Estimates, from a fitted model

ML-estimated Debye temperature [K]
CaGeSb2 | 203
Bi2Na3NdO6 (P2_1/c, no. 14) | 290
HfIr | 233
NaGe2As2 | 245
Rb1.9K0.1NiO2 | 208
YFe4Mg12 | 393
Sr2Fe3As2O2 | 287
K8Al10Zn | 267
R-3c Sr3ZnHfO6 | 394
Na2LiInAs2 | 275
La3GdGeSb4Au4 | 212
Ho0.85Er0.15S0.99O0.006 | 264
La0.1Nd0.9 (P6_3/mmc, no. 194) | 156
CaGeCu2Se4 | 239
V3Ge2Ga2 | 431
Gd2Al3In3Cu6O18 | 461
BaCo2S0.05Se3.95 | 209
Ag3W | 248
Ta0.95Lu0.05 | 258
LuZnMn4 | 333
Lu2Mn3Si5 | 454
Mo3WO8 | 526
Cu2.9Ag0.1SbSe4 | 235
Mo5Si1.2As1.8 | 416